Machine-learning estimates for real and hypothetical materials.

## Ba4NiAg3 [Pmm2]
ML-DFT-r2SCAN results
elastic stiffness C44: 13 GPa

## Zr2IrIn [P4/mmm, tetragonal]
ML-DFT-r2SCAN results
maximum plasma frequency: 3.8 eV